Estimates, from a fitted model

For each compound: ML-estimated heat of formation [eV/atom]; ML-estimated volume per atom [Å^3]; ML-estimated thermal conductivity [W/(m K)]; ML-estimated highest phonon frequency [cm⁻¹]; ML-estimated Debye temperature [K]
AgTlCs2F6, -2.25, 19.24, 0.93, 445, 190
ErS0.11Se0.89I, -1.88, 33.3, 1.39, 248, 160
lanthanum gallium garnet (La3Ga5O12), -2.85, 13.28, 4.62, 769, 450
Te2N6Cl4, 0.13, 21.4, 1.69, 1362, 170
Te13Sm, -0.22, 33.3, 3.81, 161, 160
ClSc3O8, -2.51, 12.41, 3.96, 1029, 470
Si6Br3N7, -1.22, 15.92, 10.2, 1107, 480
Nb3Se, -0.44, 16.98, 16.6, 288, 390
Li2SO3, -2.01, 11.40, 2.47, 1053, 460
YAu2, -0.81, 20.3, 55, 168, 230
BaCl2O6, -0.89, 16.24, 1.56, 1010, 230
arsenic pentaselenide (As2Se5), -0.08, 27.0, 1.33, 300, 160
AlCo2Cu, -0.22, 11.79, 65, 339, 440
Sb2Se, -0.15, 28.2, 1.25, 188, 200
Ga4Ba3O9, -2.64, 16.19, 3.03, 775, 320
FN6, 0.35, 13.55, 1.99, 2121, 210
Rb2Si4O9, -2.99, 13.20, 2.72, 1131, 540
PdK2Br4Cl2, -1.18, 28.9, 0.75, 315, 150
KBC2F8, -2.28, 14.04, 1.34, 1441, 190
W3Yb2O12, -2.80, 13.57, 3.44, 993, 330
RuCr, 0.03, 13.07, 25.9, 203, 430
gold triiodide (AuI3), -0.06, 37.5, 0.71, 183, 100
CoAgTi2, -0.18, 15.20, 17.0, 278, 300
potassium hexachloroplumbate (K2PbCl6) (#225), -1.51, 28.6, 0.80, 291, 150